NiAlSi2O6 [C2/c] by ML-r2SCAN+U → d ln M/d ln V 0.07
TaV2Ga2 [C2/m] by ML-r2SCAN meta-GGA → d ln M/d ln V 9.10
V2Co3Pd3Rh [Cmmm] by ML-r2SCAN meta-GGA → d ln M/d ln V 1.40
Ti2VCuIr2Ga2 [P-4m2] by ML-r2SCAN meta-GGA → d ln M/d ln V 0.83
LaMn3Rh2 [Cmmm] by ML-r2SCAN meta-GGA → d ln M/d ln V 0.55
ScNbWCr [F-43m] by ML-r2SCAN meta-GGA → d ln M/d ln V 2.54
Ba2Co(OH)6 [P21/c] by ML-r2SCAN+U → d ln M/d ln V 0.00
Sc3Mn4Mo3P2O19 [P21] by ML-r2SCAN+U → d ln M/d ln V 0.13
NaNiF5 [P212121] by ML-r2SCAN meta-GGA → d ln M/d ln V 0.06
Ga10Cu3Pt5Rh20Au2 [I4mm] by ML-r2SCAN meta-GGA → d ln M/d ln V 4.63
CaFe2Ni2B [Cmm2] by ML-r2SCAN meta-GGA → d ln M/d ln V 0.78
GdIrGe3 [I4mm] by ML-r2SCAN meta-GGA → d ln M/d ln V 0.01
Zr5Sc4Fe [P4/mmm] by ML-r2SCAN meta-GGA → d ln M/d ln V 1.81
SrMnOS [Cmc21] by ML-r2SCAN meta-GGA → d ln M/d ln V 0.16
GdOsLi2 [Pnma] by ML-r2SCAN meta-GGA → d ln M/d ln V 0.09
Sb3Co5 [Cmmm] by ML-r2SCAN meta-GGA → d ln M/d ln V 1.39
CaFeNiSb2 [I-4m2] by ML-r2SCAN meta-GGA → d ln M/d ln V 0.61
Mn6NiAuN2 [P4/mmm] by ML-r2SCAN meta-GGA → d ln M/d ln V 0.58
VInSi [P4/nmm] by ML-r2SCAN meta-GGA → d ln M/d ln V 6.32
BaVSe4 [Pc] by ML-r2SCAN meta-GGA → d ln M/d ln V 0.43
V8Cr2Fe [C2/m] by ML-r2SCAN meta-GGA → d ln M/d ln V 10.54
BaRbRu2O8 [C2/m] by ML-r2SCAN meta-GGA → d ln M/d ln V 0.02
Nb5Cr4Ir [P4/mmm] by ML-r2SCAN meta-GGA → d ln M/d ln V 6.23
RuPt6Zn [P21212] by ML-r2SCAN meta-GGA → d ln M/d ln V 2.29